Estimated by a model fitted to DFT

ML-predicted HSE06 run on bixbyite In2O3, 1NN complex of the V_In defect with a single Be atom replacing In (remark: shallow levels aren't counted) finished: +2/+1 thermodynamic level (from VBM) = 0.58 eV
surrogate HSE06 run on rutile SnO2, complex of the V_O defect and Mg on the Sn sublattice at nearest-neighbour separation (remark: shallow levels aren't counted) finished: location of ε(+2/+1) above the valence band edge = 0.31 eV
ML-estimated HSE06 run on zinc-blende InP, B_In-V_P pair finished: reaction energy gain for B_In(0) + v_P(0) → B_In–v_P(0) = 0.25 eV
ML-estimated HSE06 run on alpha-quartz SiO2 (P3221), nearest-neighbour configuration of C substituting for Si and a single Zn atom replacing Si finished: binding energy for C_Si(0) + Zn_Si(-1) → C_Si–Zn_Si(-1) = 1.12 eV